Estimated by a model fitted to DFT

Within surrogate r²SCAN+rVV10, Fm-3m ScB12(111) on Fd-3m C(111) (remark: this method failed a lab check: work of separation) is found to have a work of separation of 7.05 J m⁻². Within surrogate r²SCAN+rVV10, the orthorhombic TiSi(210)/hexagonal BaNiO₃(112̄0) interface (remark: this method failed a lab check: work of separation) is found to have a work of separation of 2.25 J m⁻². the Rh (001)/NiSi<sub>2</sub> (110) interface was studied in surrogate r²SCAN+rVV10 (remark: this method has passed no lab check, and failed one on pairs that react), where its work of separation equals 4.71 J m⁻². tetragonal PdHg (101) grown on hexagonal MnAs (10-10) was studied in surrogate r²SCAN+rVV10, where its work of separation equals 1.51 J m⁻². Within surrogate r²SCAN+rVV10, hexagonal Co (10-10) grown on δ-TaNi<sub>3</sub> (100) is found to have a work of separation of 4.35 J m⁻². Within surrogate r²SCAN+rVV10, orthorhombic HfSi<sub>2</sub> (021) grown on rhombohedral BaGeF<sub>6</sub> (11-20) (remark: this method failed a lab check: work of separation) is found to have a work of separation of 0.35 J m⁻². the Ag (111)/B-terminated MoB<sub>2</sub> (0001) interface was studied in surrogate r²SCAN+rVV10 (remark: this method has passed no lab check, and failed one on pairs that react), where its work of separation equals 2.25 J m⁻². Within surrogate r²SCAN+rVV10, orthorhombic CrSBr (001) grown on trigonal SrMg<sub>2</sub>Bi<sub>2</sub> (10-11) is found to have a work of separation of 0.22 J m⁻². tetragonal Ta<sub>2</sub>Se (001) grown on chalcopyrite AgInTe<sub>2</sub> (001) was studied in surrogate r²SCAN+rVV10 (remark: this method failed a lab check: work of separation), where its work of separation equals 0.3 J m⁻². Within surrogate r²SCAN+rVV10, Fm-3m PrH2(111) on Pnma BaCu2S2(100) (remark: this method failed a lab check: work of separation) is found to have a work of separation of 1.52 J m⁻². rhombohedral Pt<sub>3</sub>Te<sub>4</sub> (0001) grown on tetragonal WSi<sub>2</sub> (110) was studied in surrogate r²SCAN+rVV10, where its work of separation equals 1.33 J m⁻². R-3 ZnPdF6(0001) on R-3c InF3(0001) was studied in surrogate r²SCAN+rVV10, where its work of separation equals 0.76 J m⁻². Within surrogate r²SCAN+rVV10, tetragonal Pd<sub>4</sub>Se (110) grown on hexagonal InN (10-10) (remark: this method failed a lab check: work of separation) is found to have a work of separation of 2.5 J m⁻². tetragonal TiAl (001) grown on tetragonal CoGa<sub>3</sub> (001) was studied in surrogate r²SCAN+rVV10, where its work of separation equals 4.66 J m⁻². cubic FeRh (111) grown on body-centered cubic Ra (110) was studied in surrogate r²SCAN+rVV10, where its work of separation equals 2.12 J m⁻². R-3m NaScO2(10-14) on Fm-3m Li3Sb(100) was studied in surrogate r²SCAN+rVV10, where its work of separation equals 0.91 J m⁻². rhombohedral RbLuO<sub>2</sub> (10-14) grown on trigonal HfSe<sub>2</sub> (0001) was studied in surrogate r²SCAN+rVV10, where its work of separation equals 0.48 J m⁻². Within surrogate r²SCAN+rVV10, body-centered cubic W (110) grown on orthorhombic perovskite BaPbO<sub>3</sub> (001) (remark: this method failed a lab check: work of separation) is found to have a work of separation of 4.19 J m⁻². tetragonal Fe<sub>2</sub>B (001) grown on monoclinic Gd<sub>3</sub>BiO<sub>3</sub> (001) was studied in surrogate r²SCAN+rVV10 (remark: this method failed a lab check: work of separation), where its work of separation equals 1.9 J m⁻². Within surrogate r²SCAN+rVV10, rutile-type IrO<sub>2</sub> (110) grown on hexagonal PtSb (10-11) is found to have a work of separation of 1.9 J m⁻². tetragonal Ta<sub>4</sub>N<sub>5</sub> (100) grown on body-centered cubic V (100) was studied in surrogate r²SCAN+rVV10, where its work of separation equals 4.75 J m⁻². Pm-3m TiIr3(100) on R-3m As(0001) was studied in surrogate r²SCAN+rVV10, where its work of separation equals 2.47 J m⁻². Cmcm SnSe(010) on Fd-3m ZnCr2O4(100) was studied in surrogate r²SCAN+rVV10, where its work of separation equals 1.03 J m⁻². cubic YH<sub>2</sub> (111) grown on tetragonal Sn (110) was studied in surrogate r²SCAN+rVV10, where its work of separation equals 1.37 J m⁻².